Estimates from a network trained on simulations (not first-principles results)

When Nb and C on each other's sites in Nb3C (P21/m) (charge: 0) is calculated with ML-DFT-r2SCAN, the energy required to interchange two atoms on nearby lattice sites is 6.35 eV. When B/Fe site exchange in ThFeB₄ (Pbam) (charge: 0) is calculated with ML-DFT-r2SCAN, the energy required to interchange two atoms on nearby lattice sites is 3.36 eV.